compound & method & remark & Young's modulus (Y) [GPa] \\
\hline
a-ZrTiHf (atomic ratio Zr:Ti:Hf = 55:40:5) & ML-r²SCAN & a learned potential made the glass; the modulus is about 15% above a fully relaxed glass's & 69 \\
non-crystalline Ge$_{26.4}$Al$_{8.3}$O$_{65.3}$ & ML-r²SCAN+rVV10 & a learned potential made the glass & 57 \\
non-crystalline GeAsS (atomic ratio Ge:As:S = 42:27:31) & ML-r²SCAN+rVV10 & a learned potential made the glass & 40.7 \\
non-crystalline Y$_{33.9}$Si$_{5.1}$O$_{61}$ & ML-r²SCAN+rVV10 & a learned potential made the glass & 109 \\
a-AlCoB (atomic ratio Al:Co:B = 60:13:27) & ML-r²SCAN & a learned potential made the glass; the modulus is about 15% above a fully relaxed glass's & 142 \\
amorphous Hf90Zr10 oxide & ML-r²SCAN+rVV10 & a learned potential made the glass & 151 \\
amorphous Ge31Se29S40 & ML-r²SCAN+rVV10 & a learned potential made the glass & 14.5 \\
amorphous W55Mg21Si21B3 oxide & ML-r²SCAN+rVV10 & a learned potential made the glass & 46.1 \\
amorphous Zr60Co22Ba9Hf9 oxynitride with 29% N & ML-r²SCAN+rVV10 & a learned potential made the glass & 122 \\
non-crystalline Hf–Al–Sc–Sr–O–N (15.4 at.% Hf, 14.1 at.% Al, 7.5 at.% Sc, 7 at.% Sr, 28 at.% O and 28 at.% N) & ML-r²SCAN+rVV10 & a learned potential made the glass & 129 \\
a-FeZrB (atomic ratio Fe:Zr:B = 62:9:29) & ML-r²SCAN & a learned potential made the glass; the modulus is about 15% above a fully relaxed glass's & 181 \\
non-crystalline Ga$_{36.4}$Mg$_{4.5}$O$_{59.1}$ & ML-r²SCAN+rVV10 & a learned potential made the glass & 116 \\